ML-HSE06 + spin-orbit coupling gives GaAs/In0.25Ga0.75As0.6875P0.3125 on GaAs(001) (remark: this method failed a lab check) a barrier height for electrons going from GaAs to In0.25Ga0.75As0.6875P0.3125 of -0.06 eV. ML-HSE06 + spin-orbit coupling gives the In0.3125Ga0.6875As0.5625P0.4375/AlGaAs (Al content 18.75%) heterojunction (substrate: In0.375Al0.625As(001)) (remark: this method failed a lab check) a barrier height for electrons going from In0.3125Ga0.6875As0.5625P0.4375 to Al0.1875Ga0.8125As of 0.13 eV. ML-HSE06 + spin-orbit coupling predicts that In0.6875Ga0.3125As/In0.6875Al0.3125As on In0.375Al0.625As(001) (remark: this method failed a lab check) has a barrier height for electrons going from In0.6875Ga0.3125As to In0.6875Al0.3125As of 0.37 eV. ML-HSE06 + spin-orbit coupling predicts that In0.125Al0.5625Ga0.3125N/In0.25Ga0.75N on ZnO(0001) (remark: this method failed a lab check) has a barrier height for electrons going from In0.125Al0.5625Ga0.3125N to In0.25Ga0.75N of -0.90 eV.